Machine-learning estimates, not calculations

C2/m TiO(001) on Pm-3m Ti3AlC(110) by estimated r²SCAN+rVV10 => interface separation energy 3.25 J/m2
FeNi3(110) [Pm-3m] on a Ni3Ge(110) [Pm-3m] substrate by estimated r²SCAN+rVV10 => interface separation energy 5.69 J/m2